# Estimates from a network trained on simulations for possibly hypothetical materials

At the ML-DFT-HSE06 level, an iron atom occupying a strontium lattice site (FeSr) in tetragonal SrCaO2 (#141) (remark: further charges may be stable) shows a transition level above valence band (+1/0) of 2.26 eV.
At the ML-r2SCAN with HSE06 band edges level, a bromine atom occupying an oxygen lattice site (BrO) in orthorhombic Ca4Ga4CuPSe6O7 (#62) (remark: further charges may be stable) shows a transition level above valence band (+1/0) of 1.08 eV.
According to ML-DFT-HSE06, an antimony self-interstitial (Sb_i) in cubic Mg3Sb2 (#206) (remark: further charges may be stable) has a transition level above valence band (+1/0) of 0.84 eV.
According to ML-r2SCAN with HSE06 band edges, a magnesium atom occupying a copper lattice site (MgCu) in tetragonal Cu2GaAlSe4 (#121) (remark: further charges may be stable) has a transition level above valence band (+1/0) of 1.35 eV.
At the ML-DFT-HSE06 level, an aluminum atom occupying a zinc lattice site (AlZn) in cubic Zn2Ti3O8 (remark: further charges may be stable) shows a transition level above valence band (+1/0) of 4.10 eV.
According to ML-DD-RSH-CAM, a barium atom occupying a cesium lattice site (BaCs) in orthorhombic CsRbC2O4 (#26) (remark: further charges may be stable) has a transition level above valence band (+1/0) of 6.86 eV.
According to ML-DFT-HSE06, a lanthanum atom occupying a strontium lattice site (LaSr) in orthorhombic SrY2S4 (#63) (remark: further charges may be stable) has a transition level above valence band (+1/0) of 2.27 eV.
According to ML-r2SCAN with HSE06 band edges, a selenium atom occupying an arsenic lattice site (SeAs) in rhombohedral Sr6Zn3Sb2Te8As4O16 (#166) (remark: further charges may be stable) has a transition level above valence band (+1/0) of 0.63 eV.